Estimates from a network trained on simulations for real and hypothetical materials:

[ML-HSE06 + spin-orbit coupling] Ga0.6875In0.3125P/Ge0.8125Si0.1875 heterostructure, coherently strained to (001)-oriented GaAs (remark: this method failed a lab check): VBO (In0.3125Ga0.6875P − Si0.1875Ge0.8125) = -0.8 eV
[ML-HSE] Ta2NiMg2O8 (C2/m): estimated band gap = 4.8 eV
[ML-r2SCAN+rVV10] C3H9Cl4SeIn (C2/c): B0 = 11 GPa
[ML-r2SCAN+rVV10] Rb3La2DySe6 (C2/m): valence-band hole effective mass = 1.0 m₀
[ML-r2SCANh] In2SiO5 (P-4) (remark: without LO-TO splitting): highest-frequency Γ mode without LO–TO splitting = 983 1/cm
[ML-HSE06 + spin-orbit coupling] In0.3125Ga0.6875As0.25Sb0.75/Al0.3125Ga0.6875As0.375Sb0.625 heterostructure, coherently strained to (001)-oriented GaSb (remark: this method failed a lab check): VBO (In0.3125Ga0.6875As0.25Sb0.75 − Al0.3125Ga0.6875As0.375Sb0.625) = 0.1 eV
[ML-r2SCAN+rVV10] In3Pa4Ac2K3Te12 (Pmmm): ΔHf = -1.1 eV atom⁻¹
[ML-r²SCAN] VIr contact on ZnSe(110): interface energy per unit area = 1.5 J/m^2
[ML-HSE] AlNiLi2O4 (P2/m): estimated band gap = 1.9 eV
[ML-r2SCAN+rVV10] melt-quenched amorphous Zn15Si15Sb4Se66 (remark: a learned potential made the glass): elastic modulus = 18 GPa
[ML-r²SCAN] IrNi3Sr2Sb4 (P42/mcm): ΔHf = -0.5 eV atom⁻¹
[ML-r2SCAN+rVV10] P63/mmc V2GaC(0001) on R-3c ZnCO3(10-14) (remark: this method failed a lab check): work per unit area to separate the interface into two free surfaces = 2.0 J/m^2